ML-HSE06 + SOC gives the InP₀.₉₃₇₅As₀.₀₆₂₅/AlSb₀.₂₅As₀.₇₅ heterojunction, strained to InP (001) (remark: this method failed a lab check) a valence band offset ΔEv (positive if lower in AlAs₀.₇₅Sb₀.₂₅) of -0.26 eV. ML-HSE predicts that Nb₂Ge₂P₆N₂O₂₁ (P-1) has an electronic part of the relative permittivity (εel) of 3.00. ML-r²SCAN gives Fe₆₀Hf₁₇Ta₁₁Si₁₂ metallic glass (remark: a learned potential made the glass) a density of 10.34 g/cm3. ML-r2SCAN+U gives CrAl₂BaF₈ (Cmmm) (remark: without LO-TO splitting) a highest-frequency Γ mode without LO–TO splitting of 656 cm-1. ML-optB86b-vdW gives Si₃C₂ (I4/mcm) a predicted energy band gap of 0.00 eV. ML-r²SCAN predicts that a dilute Ti solute in bct In has a solution energy relative to the elemental solute of 0.28 eV. ML-HSE gives CdNa₂O₂ (I4/mmm) a predicted energy band gap of 2.31 eV. ML-HSE predicts that Sc6ZrN7 (R-3m) has a predicted energy band gap of 0.00 eV. ML-r2SCAN+rVV10 gives a-Al₄₃Se₃₉Te₁₈ (remark: a learned potential made the glass) a density of 4.10 g/cm3. ML-r²SCAN gives Pd₃Sn₄₀Ag₁₀Ni₂ (P-62m) a plasma frequency of 3.91 eV. ML-r2SCAN+U predicts that Hg2Ni2SF6 (Fd-3m) has an effective mass of holes of 3.6 m_e. ML-r²SCAN gives GaAcNa₄O₆ (C2) an effective mass of holes of 5.7 m_e.